These calculated values have been blurred a little, so none is exact.

For B in place of Ga or In at the interface of In0.5Ga0.5P on GaAs(001) (1.56×10¹⁴ per cm²), the impurity segregation energy (interface minus bulk In$_{0.5}$Ga$_{0.5}$P) at the approximate HSE06 hybrid DFT level of theory is about -0.09 eV.
The approximate HSE06 hybrid DFT data give the impurity segregation energy (interface minus bulk GaN) for Sb_N at the AlN/GaN(0001) interface (2.85×10¹⁴ per cm²) as about 0.04 eV.
If approximate r2SCAN meta-GGA is used for interstitial Li at the Si$_{0.5}$Ge$_{0.5}$/Si(110) interface (0.6×10¹⁴ per cm²) (remark: the alloy is an ordered stand-in), the resulting impurity segregation energy (interface minus bulk Si$_{0.5}$Ge$_{0.5}$) is about -0.04 eV.
The impurity segregation energy (interface minus bulk Si$_{0.5}$Ge$_{0.5}$) for interstitial Li at the Si$_{0.5}$Ge$_{0.5}$/Ge(001) interface (1.55×10¹⁴ per cm²) (remark: the alloy is an ordered stand-in), according to approximate r2SCAN meta-GGA, is 0.11 eV.
For the Si$_{0.5}$Ge$_{0.5}$/Si(001) heterostructure with an interfacial Ge or Si atom replaced by Mg (1.69×10¹⁴ per cm²) (remark: the alloy is an ordered stand-in), we find the approximate HSE06 hybrid DFT impurity segregation energy (interface minus bulk Si$_{0.5}$Ge$_{0.5}$) to be 0.07 eV.
Going by approximate HSE06 hybrid DFT, the impurity segregation energy (interface minus bulk InP) for As- or P-site C at the In$_{0.5}$Ga$_{0.5}$As-on-InP(001) interface (1.43×10¹⁴ per cm²) should be about -0.26 eV.
The approximate HSE06 hybrid DFT data give the impurity segregation energy (interface minus bulk GaAs) for interstitial Cu at the Al$_{0.25}$Ga$_{0.75}$As/GaAs(001) interface (1.56×10¹⁴ per cm²) as -0.07 eV.
Density functional theory with approximate HSE06 hybrid DFT puts the impurity segregation energy (interface minus bulk In$_{0.5}$Al$_{0.5}$As) for Bi in place of As at the interface of In0.5Al0.5As on In0.5Ga0.5As(001) (1.44×10¹⁴ per cm²) at -0.21 eV.
We consider Se in place of Ge or Si at the interface of Si0.5Ge0.5 on Ge(001) (1.55×10¹⁴ per cm²) (remark: the alloy is an ordered stand-in), for which the approximate HSE06 hybrid DFT interface segregation energy E$_{seg}$ with respect to bulk Ge is -0.23 eV.
Approximate r2SCAN meta-GGA puts the interface segregation energy E$_{seg}$ with respect to bulk Si for the Si$_{0.5}$Ge$_{0.5}$/Si(001) heterostructure with an interfacial Ge or Si atom replaced by Be (0.84×10¹⁴ per cm²) (remark: the alloy is an ordered stand-in) at -0.49 eV.
Note on C in place of Ge or Si at the interface of Si0.75Ge0.25 on Si(001) (0.42×10¹⁴ per cm²) (remark: the alloy is an ordered stand-in): interface segregation energy E$_{seg}$ with respect to bulk Si with approximate r2SCAN meta-GGA is 0.0 eV.
Evaluating the impurity segregation energy (interface minus bulk Si$_{0.25}$Ge$_{0.75}$) for As_Ge or As_Si at the Ge/Si$_{0.25}$Ge$_{0.75}$(001) heterointerface (1.59×10¹⁴ per cm²) (remark: the alloy is an ordered stand-in) with approximate HSE06 hybrid DFT gives about 0.0 eV.
If you need the impurity segregation energy (interface minus bulk Si$_{0.25}$Ge$_{0.75}$) for Se_Ge or Se_Si at the Ge/Si$_{0.25}$Ge$_{0.75}$(001) heterointerface (0.79×10¹⁴ per cm²) (remark: the alloy is an ordered stand-in), approximate r2SCAN meta-GGA gives 0.03 eV.
For P_As at the Al$_{0.5}$Ga$_{0.5}$As/GaAs(001) interface (1.56×10¹⁴ per cm²), the approximate r2SCAN meta-GGA impurity segregation energy (interface minus bulk GaAs) is -0.09 eV.
Q: What is the approximate r2SCAN meta-GGA interface segregation energy E$_{seg}$ with respect to bulk Si for selenium occupying Ge or Si lattice sites at the interface of germanium on (110)-oriented silicon (0.8×10¹⁴ per cm²)? A: -0.1 eV.
If approximate HSE06 hybrid DFT is used for beryllium occupying Ge or Si lattice sites at the interface of germanium on (111)-oriented silicon (1.95×10¹⁴ per cm²), the resulting interface segregation energy E$_{seg}$ with respect to bulk Si is -1.2 eV.
The approximate HSE06 hybrid DFT functional places the impurity segregation energy (interface minus bulk GaSb) for Mg_Ga at the InAs/GaSb(001) interface (1.33×10¹⁴ per cm²) at 0.0 eV.
For C in place of Ge or Si at the interface of Ge on Si(111) (1.95×10¹⁴ per cm²), approximate HSE06 hybrid DFT gives the interface segregation energy E$_{seg}$ with respect to bulk Ge as -0.3 eV.
